Estimated by a model fitted to DFT

α-W (100)/Li (100)
functional: ML-estimated r²SCAN+rVV10
interfacial work of separation: 2.2 J m⁻²

ThNi<sub>2</sub> (0001)/PdSi (011)
functional: ML-estimated r²SCAN+rVV10
interfacial work of separation: 3.7 J m⁻²

I41/amd WB(001) on I4/mmm Sr4As2O(001)
functional: ML-estimated r²SCAN+rVV10
remark: this method failed a lab check: work of separation
interfacial work of separation: 1.1 J m⁻²

Fm-3m Cu(110) on Pnma CuSbS2(001)
functional: ML-estimated r²SCAN+rVV10
remark: this method failed a lab check: work of separation
interfacial work of separation: 1.4 J m⁻²

Mo<sub>2</sub>C (110) with a Sr (111) overlayer
functional: ML-estimated r²SCAN+rVV10
remark: this method has passed no lab check, and failed one on pairs that react
interfacial work of separation: 2.3 J m⁻²

N-terminated Ta<sub>2</sub>N (0001) with a Zn (0001) overlayer
functional: ML-estimated r²SCAN+rVV10
remark: this method has passed no lab check, and failed one on pairs that react
interfacial work of separation: 1 J m⁻²

Fd-3m LiGa(100) on Fm-3m NaI(110)
functional: ML-estimated r²SCAN+rVV10
remark: this method failed a lab check: work of separation
interfacial work of separation: 0.4 J m⁻²

ZnO<sub>2</sub>H<sub>2</sub> (001)/AgTaF<sub>6</sub> (001)
functional: ML-estimated r²SCAN+rVV10
interfacial work of separation: 0.7 J m⁻²

P21/m HfTe3(001) on P4/nmm SrTiN2(001)
functional: ML-estimated r²SCAN+rVV10
remark: this method failed a lab check: work of separation
interfacial work of separation: 0.8 J m⁻²

Fm-3m Au(111) on Pnma TiB(101)
functional: ML-estimated r²SCAN+rVV10
interfacial work of separation: 4.2 J m⁻²

Au (111)/cubic CdS (111)B
functional: ML-estimated r²SCAN+rVV10
remark: this method failed a lab check: work of separation
interfacial work of separation: 0.8 J m⁻²

I4/mmm WSi2(101) on P63/mmc Ru(10-11)
functional: ML-estimated r²SCAN+rVV10
interfacial work of separation: 5.1 J m⁻²